According to ML-r²SCAN, Ni₅In₇La (space group P2₁/m) has an electronic density of states at the Fermi level N(EF) of 0.454 per eV per atom. At the ML-r²SCAN level, Cu₂IrNi (space group C2/m) shows an electronic density of states at the Fermi level N(EF) of 0.76 per eV per atom. According to ML-r²SCAN, Ga₇Co₂Mg₃ (space group C2/c) has an electronic density of states at the Fermi level N(EF) of 0.341 per eV per atom. According to ML-r²SCAN, Ru₅CoV₆ (space group Immm) has an electronic density of states at the Fermi level N(EF) of 0.93 per eV per atom. At the ML-r²SCAN level, CaZr2Pt3 (space group P4/mmm) shows an electronic density of states at the Fermi level N(EF) of 0.685 per eV per atom. According to ML-r²SCAN, ZnNiY (space group P6̄2m) has an electronic density of states at the Fermi level N(EF) of 0.72 per eV per atom. At the ML-r²SCAN level, Al₃WV₁₂ (space group Pmmm) shows an electronic density of states at the Fermi level N(EF) of 1.10 per eV per atom. At the ML-r2SCAN+rVV10 level, La₃Mg₄Bi₂Sb₂Pt (space group Cmcm) shows an electronic density of states at the Fermi level N(EF) of 0.292 per eV per atom. At the ML-r²SCAN level, SnGa₃Au₄Ca₂ (space group P4̄m2) shows an electronic density of states at the Fermi level N(EF) of 0.385 per eV per atom. According to ML-r²SCAN, TiScSbAs (space group P6̄m2) has an electronic density of states at the Fermi level N(EF) of 0.588 per eV per atom. According to ML-r²SCAN, AlPdPtNi (space group F4̄3m) has an electronic density of states at the Fermi level N(EF) of 0.560 per eV per atom. According to ML-r²SCAN, Zr2IrCuSn4 (space group Amm2) has an electronic density of states at the Fermi level N(EF) of 0.321 per eV per atom. At the ML-r²SCAN level, RuZr3Se (space group Pm-3m) shows an electronic density of states at the Fermi level N(EF) of 0.72 per eV per atom. According to ML-r²SCAN, Fe₂LaAs₂ (space group P4/mbm) has an electronic density of states at the Fermi level N(EF) of 0.470 per eV per atom. At the ML-r2SCAN+rVV10 level, Ca5P2 (space group C2/c) shows an electronic density of states at the Fermi level N(EF) of 0.328 per eV per atom. According to ML-r²SCAN, Ca₂La₅ (space group C2/m) has an electronic density of states at the Fermi level N(EF) of 1.15 per eV per atom.